| crystal | space group | case | functional | remark | result |
|---|---|---|---|---|---|
| tribarium silicate | #215 | - | ML-r2SCAN meta-GGA | without LO-TO splitting | highest zone-center phonon 874 cm⁻¹ |
| ZnSiAs$_{2}$(110)/CaO(100) junction | - | - | ML-r2SCAN+rVV10 | this method failed a lab check | work of separation 0.50 J/m² |
| Cs$_{2}$PbC$_{14}$Bi$_{6}$ | #175 | - | ML-r2SCAN+rVV10 | - | bulk modulus 54 GPa |
| Ba$_{5}$La$_{12}$Ag$_{2}$Bi$_{2}$P$_{9}$ | #63 | - | ML-r2SCAN meta-GGA | - | plasma frequency 1.31 eV |
| amorphous silicon magnesium oxide (Si$_{0.52}$Mg$_{0.48}$O$_{1.52}$) | - | - | ML-HSE06 hybrid DFT | a learned potential made the glass | estimated gap with tail states 5.39 eV |
| Mg4Cd4Sb2Se4S7 | I-4m2 | - | ML-r2SCAN meta-GGA | - | electronic permittivity 6.29 |
| HgGa$_{4}$As$_{4}$Se | #160 | - | ML-r2SCAN and r2SCAN+rVV10 | - | electronic permittivity 11.9 |
| V12RhAl3 | Pmmm | - | ML-r2SCAN meta-GGA | - | plasma frequency 2.22 eV |
| InAl$_{2}$N$_{3}$ | #36 | N$_{\mathrm{i}}$ defect | ML-HSE06 hybrid DFT | further charges may be stable | transition level above valence band (+1/0) 2.02 eV |
| LaGdPdTiO$_{6}$ | #1 | - | ML-r2SCAN+U | without LO-TO splitting | highest zone-center phonon 725 cm⁻¹ |
| Ca2Y13AlSi2Pd4 | I-4m2 | - | ML-r2SCAN meta-GGA | - | phonon-limited resistivity at 300 K 212 μΩ cm |
| La$_{3}$Ho$_{3}$Te$_{8}$(010) slab | #74 | - | ML-r2SCAN meta-GGA | - | work function 3.46 eV |
| Hf$_{3}$Th$_{3}$Se$_{8}$ | #1 | V$_{\mathrm{Hf}}$[0] defect, Hf-rich regime | ML-r2SCAN+rVV10 | - | formation energy 1.01 eV |
| a-HfO$_{2}$ with a CoMg metal gate | - | - | ML-r2SCAN meta-GGA | a learned potential made the glass; this method failed a lab check | effective work function 3.30 eV |
| Ba$_{8}$In$_{2}$O | #107 | - | ML-r2SCAN+rVV10 | - | shear modulus 9.2 GPa |
| GeGaScTe | I212121 | - | ML-r2SCAN meta-GGA | - | formation energy -0.63 eV per atom |
| Al$_{2}$(WO$_{3}$)$_{3}$(100) slab | #62 | - | ML-RPBE | - | adsorption energy of H by RPBE -0.29 eV |
| PbHgNpBr6 | P-31c | - | ML-r2SCAN+rVV10 | - | electron effective mass 23.8 electron masses |
| NiBi$_{2}$ deposited on CdTe(110) | - | - | ML-r2SCAN with HSE06 band edges | this method failed a lab check | electron barrier 0.31 eV |
| β-AlGaO$_{3}$/β-Ga$_{1.75}$In$_{0.25}$O$_{3}$ heterojunction (substrate: β-Al$_{1.25}$Ga$_{0.75}$O$_{3}$(001)) | - | - | an ML model of a dielectric-dependent hybrid + spin-orbit coupling | this method failed a lab check | electron barrier from the first layer into the second -1.26 eV |
| a-Ho$_{0.7}$Er$_{0.3}$O$_{1.5}$/Si interface | - | - | ML-r2SCAN with hybrid band edges | a learned potential made the glass; this method failed a lab check; 4f levels left out | electron barrier 1.53 eV |
| Sr$_{4}$GaPb$_{3}$O$_{4}$ | #221 | - | ML-r2SCAN+rVV10 | - | formation energy -1.89 eV per atom |
| a-Si$_{25.4}$Y$_{5.7}$Zr$_{4.7}$O$_{55.2}$N$_{9}$ | - | - | ML-r2SCAN+rVV10 | a learned potential made the glass | formation energy -2.88 eV/atom |
| CaSi deposited on β-Ga$_{2}$O$_{3}$(100) | - | - | ML-r2SCAN with HSE06 band edges | this method failed a lab check | electron barrier -0.06 eV |